Estimates, from a fitted model

Columns: ML-estimated volume per atom [Å³]; ML-estimated formation enthalpy [eV/at.]; ML-estimated incompressibility [GPa]; ML-estimated thermal conductivity [W/mK]; ML-estimated coefficient of linear thermal expansion [10⁻⁶/K]
Si4H8Cl2MgSe2, 17.9 -0.37 12.6 2.6 21.0
Ag6Se7Si2, 24 -0.32 41.2 0.27 11.8
LiH5C3S2O, 12.3 -0.34 10.9 2.0 26.4
Cmcm NaCeZnSe3, 26 -1.6 35.1 1.2 16.0
GeP2, 18.5 -0.11 41.5 13 13.3
La2Co2I, 26 -0.66 45.9 3.3 15.2
HfAsSe (P4/nmm, tetragonal), 19.7 -1.2 111 3.5 10.6
MgCo2C2, 10.1 0.00 163 24 10.2
YInNiS6, 20 -1.0 66 2.0 12.0
CsMn2Te2, 33 -0.77 20.7 1.1 25.5
HCrS2O8, 11.7 -1.6 34.6 3.5 15.3
Ba2Na2Y10H2O19, 13.9 -3.4 108 1.5 11.8
Ag8Mo3O31S5W, 13.3 -1.4 48.7 0.9 17.3
MgGe2(BiO4)2, 13.9 -1.9 78 1.4 6.7
KMgH4O2F4, 10.5 -2.2 32.9 1.9 23.1
K3RbSiSe4, 33 -1.3 17.2 0.60 30.1